Approximate values: calculated results with some random noise added.

If approximate r²SCAN is used for Pb in place of Ge or Si at the interface of Si0.75Ge0.25 on Si(001) (1.69×10¹⁴ per cm²) (remark: the alloy is an ordered stand-in), the resulting E_seg (relative to bulk Si0.75Ge0.25) is about 0.05 eV.
With the approximate dielectric-dependent hybrid + spin-orbit coupling functional, the conduction band step from PbSnO3 to BaTiO3 for the interface of PbSnO3 with BaTiO3, (001) orientation, at the in-plane lattice constant of PbSnO3 (remark: this method failed a lab check: barrier for electrons) works out to about -0.19 eV.
The predicted (-/+) charge transition level above the VBM for Zn on Ga's site next to a vacancy of O in InGaZnO4 (P2/m, an ordered alloy), using approximate PBE0, is about 3.14 eV.
We consider Ga for Si in plane 5 (site 2, with 4 Si as neighbours) at a contact of amorphous Ti0.50Si0.50 on Si, sample 1, for which the approximate r2SCAN (VASP, relaxed, cells: 2) energy of segregation from the bulk is -0.8 eV.
In approximate r²SCAN, the E_seg (relative to bulk Al0.5Ga0.5As) associated with Sn in place of Al or Ga at the interface of Al0.5Ga0.5As on GaAs(001) (0.78×10¹⁴ per cm²) is 0.0 eV.
The approximate r2SCAN with HSE06 band edges prediction for the E_c − E_F at the interface of the BP(110)–Fe interface (remark: this method failed a lab check: a barrier's change between two contacts on one III–V crystal; this method failed a lab check: a barrier's change between two nitrides or other such compounds on Si or Ge) is about 1.39 eV.
[approximate r²SCAN] The binding energy of the complex for (Ca_Zr–v_O)^2- formed from Ca_Zr^2- + v_O^0 (energy released on pairing) for the Ca_Zr–v_O pair in monoclinic zirconium oxide is 0.26 eV.
Here the energy on the substitutional site in the fifth atomic layer of Si relative to the main interface site for a substitutional Bi impurity (Ge or Si site) at the Ge-on-Si(110) interface (1.59·10¹⁴ at./cm²) is given by approximate r²SCAN as about 0.02 eV.
Q: What is the approximate r²SCAN migration barrier for 3D diffusion for Cu-vacancy-assisted migration of Cu-site vanadium in copper? A: 0.7 eV.
